## K3 Na1 O10 Sb2 Sc2 [No. 2]
ML-r²SCAN+rVV10 results
D_calc: 4.3 g/cm3

## Nb1 O6 Pt1 Y1 [No. 216]
ML-r²SCAN results
D_calc: 7.3 g/cm3

## Cl6 Fe2 Ni1 [No. 4]
ML-r²SCAN+U+rVV10 results
D_calc: 3.2 g/cm3

## Li1 Na2 O9 Sb3 [No. 147]
ML-r²SCAN results
D_calc: 5.0 g/cm3

## MnHf4Se8 [C2/m]
ML-r²SCAN results
D_calc: 7.6 g/cm3

## Ga3 La2 N5 [No. 36]
ML-r²SCAN results
D_calc: 6.6 g/cm3

## N2 O1 Si1 Zn2 [No. 119]
ML-HSE06 results
D_calc: 5.1 g/cm3

## Co1 Sb1 Se1 [No. 31]
ML-r²SCAN+D3 results
D_calc: 7.7 g/cm3